Machine-learning estimates, not calculations

According to estimated HSE06 hybrid DFT, a N–vacancy defect pair (N<sub>O</sub>–V<sub>O</sub>) in ferroelectric orthorhombic HfO<sub>2</sub> (remark: shallow levels aren't counted) has an E(0/-1) - E<sub>VBM</sub> of 4.17 eV.